Surrogate-model predictions

Formula, Method, Remark, Interface separation energy [J/m²]
cubic Ir(100) with a hexagonal TaSi2(0001) overlayer, surrogate r2SCAN+rVV10, -, 5.75
cubic SrF2(111) with a wurtzite CuI(10-10) overlayer, surrogate r2SCAN+rVV10, -, 0.28
cubic ScS(100) with a marcasite-type CuSe2(010) overlayer, surrogate r2SCAN+rVV10, -, 1.22
P63/mmc Hf(10-10) on F-43m AgI(110), surrogate r2SCAN+rVV10, this method failed a lab check: work of separation, 1.7
α-Ta(110) with a marcasite-type NiSb2(010) overlayer, surrogate r2SCAN+rVV10, -, 2.62
chalcopyrite MgGeP2(001) with a cubic SrTiO3(100) overlayer, surrogate r2SCAN+rVV10, -, 1.26
cubic YMg(100) with a hexagonal Ta2GaC(0001) overlayer, surrogate r2SCAN+rVV10, -, 3.06
cubic CoSi2(111) with a hexagonal NbB2(0001) overlayer, surrogate r2SCAN+rVV10, -, 4.53